Estimated by a model fitted to DFT

Task: estimate the surrogate HSE06 result for B on Hf's site next to In on Hf's site in monoclinic HfO2 (P21/c) (remark: shallow levels aren't counted).
Answer: transition level above valence band (0/-2) 1.38 eV